Surrogate-model predictions for real and hypothetical materials:

ML-DFT (r2SCAN) run on rhombohedral calcium hexafluoroplatinate [R-3, rhombohedral], (0001) slab finished: occupied surface-state level above the bulk VBM = 0.84 eV
ML-DFT (r2SCAN) run on tetragonal zinc gallium telluride [I-4, tetragonal], (001) slab finished: occupied surface-state level above the bulk VBM = 0.214 eV
ML-DFT (r2SCAN) run on RhSiTe [Pbca], (100) surface finished: occupied surface-state level above the bulk VBM = 0.218 eV
ML-DFT (r2SCAN) run on trigonal BaCdV2O7 [P-31m, trigonal], (0001) slab finished: occupied surface-state level above the bulk VBM = 0.170 eV
ML-r2SCAN+U run on monoclinic CrVF5 [C2/c, monoclinic], (100) slab finished: occupied surface-state level above the bulk VBM = 0.211 eV
ML-r2SCAN+U run on orthorhombic SnV2O4F2 [Pnma, orthorhombic], (100) slab finished: occupied surface-state level above the bulk VBM = 0.322 eV
ML-DFT (r2SCAN) run on cubic rubidium hexafluorozirconate [Fm-3m, cubic], (311) slab finished: occupied surface-state level above the bulk VBM = 0.278 eV
ML-DFT (r2SCAN) run on rhombohedral gallium fluoride, (11-20) slab finished: occupied surface-state level above the bulk VBM = 1.83 eV
ML-DFT (r2SCAN) run on tetragonal BeAl2S4 [I-4, tetragonal], (101) slab finished: occupied surface-state level above the bulk VBM = 1.71 eV
ML-DFT (r2SCAN) run on hexagonal SrY2Ru2O9 [P-6m2, hexagonal], (21-30) slab finished: occupied surface-state level above the bulk VBM = 0.493 eV
ML-r2SCAN+rVV10 run on orthorhombic Ba3NbAs3O [Pnma, orthorhombic], (011) slab finished: occupied surface-state level above the bulk VBM = 0.211 eV
ML-r2SCAN+U run on Ca2Mn(PO4)(P2O7) [P21/c], (011) surface finished: occupied surface-state level above the bulk VBM = 0.399 eV
ML-DFT (r2SCAN) run on tetragonal GaAuN2 [I-42d, tetragonal], (110) slab finished: occupied surface-state level above the bulk VBM = 0.137 eV
ML-DFT (r2SCAN) run on Sr3WO6 [C2/m], (001) surface finished: occupied surface-state level above the bulk VBM = 0.394 eV
ML-DFT (r2SCAN) run on orthorhombic Mg4PtF12 [P21212, orthorhombic], (001) slab finished: occupied surface-state level above the bulk VBM = 0.70 eV
ML-DFT (r2SCAN) run on La3NaGeS7 [R3], (12-32) surface finished: occupied surface-state level above the bulk VBM = 0.369 eV
ML-r2SCAN+rVV10 run on orthorhombic ordered Cs0.5Li0.5Cl [Cmcm, orthorhombic], (170) slab finished: occupied surface-state level above the bulk VBM = 0.393 eV
ML-DFT (r2SCAN) run on alpha-aluminum arsenate, (02-21) slab finished: occupied surface-state level above the bulk VBM = 0.93 eV
ML-DFT (r2SCAN) run on tetragonal iron(III) fluoride [P4/mbm, tetragonal], (110) slab finished: occupied surface-state level above the bulk VBM = 0.80 eV
ML-r2SCAN+U run on rhombohedral Sr6Ni5O15 [R32, rhombohedral], (01-12) slab finished: occupied surface-state level above the bulk VBM = 0.389 eV
ML-r2SCAN+U run on trigonal Zn2VF9 [P-3m1, trigonal], (01-11) slab finished: occupied surface-state level above the bulk VBM = 0.457 eV
ML-DFT (r2SCAN) run on orthorhombic Sr2ZnZrS5 [Cmc21, orthorhombic], (010) slab finished: occupied surface-state level above the bulk VBM = 0.86 eV
ML-DFT (r2SCAN) run on Pa4Co3Bi4Ru [Pmna], (211) surface finished: occupied surface-state level above the bulk VBM = 0.208 eV
ML-DFT (r2SCAN) run on tetragonal Cs3O(NO2) [I4cm, tetragonal], (310) slab finished: occupied surface-state level above the bulk VBM = 0.151 eV